1. amorphous Si81Al11Y8 oxide: ML-r²SCAN+rVV10 (remark: a learned potential made the glass) mass density 2.51 g/cm³
2. a-Hf₀.₄₅Ta₀.₂₇B₀.₁₆Ca₀.₁₂Ox: ML-r²SCAN with HSE06's shift (remark: a learned potential made the glass; this method failed a lab check) predicted Tauc bandgap Eg 5.05 eV
3. TiZrC2 (space group R-3m), (10-14) surface: an ML model of the study of adsorption in HSE06 (starting from r²SCAN's structures) adsorption energy E_ads of CO calculated with the HSE06 hybrid functional -1.31 eV
4. SrSbPS4 (space group Pmmm): ML-r²SCAN+rVV10 formation energy from the elements -0.88 eV/atom
5. Ce (001) on a Si-terminated Ti₃SiC₂ (0001) substrate: ML-r²SCAN+rVV10 (remark: this method failed a lab check) W_sep 3.38 J m⁻²
6. Na₄MoN₅ (space group I4/m): ML-r2SCAN predicted band gap Eg 0.19 eV
7. Sr3TeO6 (space group R-3), K on Te's site: ML-DD-RSH-CAM (remark: further charges may be stable) charge-state transition level (0/-) referenced to the VBM 2.84 eV
8. cubic InSb (110) with a perovskite KMgH₃ (110) overlayer: ML-r²SCAN+rVV10 with HSE06 band edges valence band offset (KMgH₃ relative to InSb) -2.44 eV